Estimates, from a fitted model

Columns: ML-estimated band gap E_g [eV]; ML-estimated atomic volume [Å³]; ML-estimated relative permittivity
Te0.98Rh0.02: 0.35, 33, 41
ordered AlAs0.8P0.2: 2.14, 22, 10
Ge0.83Sn0.17O2: 4.31, 10.0, 14
Na2MnV4S12: 0.88, 20, 10
Ge3S3Zn2: 1.50, 21, 12
Ca0.95La0.08Ti0.92Al0.05SiO5: 3.71, 11.6, 55
Ge4TeSe2.7S0.3: 0.83, 25, 58
CsFe2BiO5: 1.90, 15.9, 19